Formula  Symmetry  Method  Remark  Highest Γ-point phonon frequency [cm⁻¹]
NaBa₄(AsO₄)₃  P31m  ML-r2SCAN0  without LO-TO splitting  894